{"compound": "Re4P5S4", "space_group": "F-43m", "method": "ML-r²SCAN", "bulk elastic modulus [GPa]": 135}